Task: estimate the ML model of a dielectric-dependent hybrid + SOC result for the SrZrO<sub>3</sub>/KTaO<sub>3</sub> interface, coherently strained to (001)-oriented SrTiO<sub>3</sub> (remark: this method failed a lab check).
Answer: valence band offset (SrZrO<sub>3</sub> relative to KTaO<sub>3</sub>) -0.1 eV

Task: estimate the ML model of a dielectric-dependent hybrid + SOC result for the β-Ga<sub>1.75</sub>In<sub>0.25</sub>O<sub>3</sub>/β-AlGa<sub>0.5</sub>In<sub>0.5</sub>O<sub>3</sub> interface, coherently strained to (001)-oriented β-Al<sub>0.25</sub>Ga<sub>1.75</sub>O<sub>3</sub> (remark: this method failed a lab check).
Answer: valence band offset (β-In<sub>0.25</sub>Ga<sub>1.75</sub>O<sub>3</sub> relative to β-AlIn<sub>0.5</sub>Ga<sub>0.5</sub>O<sub>3</sub>) 0.0 eV

Q: What does an ML model of a dielectric-dependent hybrid + SOC give for β-Al0.25In0.5Ga1.25O3/β-In0.5Ga1.5O3 on β-Al0.5In0.5GaO3(010) (remark: this method failed a lab check)?
A: The valence band offset (β-Al<sub>0.25</sub>In<sub>0.5</sub>Ga<sub>1.25</sub>O<sub>3</sub> relative to β-In<sub>0.5</sub>Ga<sub>1.5</sub>O<sub>3</sub>) is 0.1 eV.

Q: What does an ML model of a dielectric-dependent hybrid + SOC give for the β-Ga<sub>2</sub>O<sub>3</sub>/β-AlGaO<sub>3</sub> interface, coherently strained to (−201)-oriented β-Al<sub>1.5</sub>Ga<sub>0.5</sub>O<sub>3</sub> (remark: this method failed a lab check)?
A: The valence band offset (β-Ga<sub>2</sub>O<sub>3</sub> relative to β-AlGaO<sub>3</sub>) is 0.2 eV.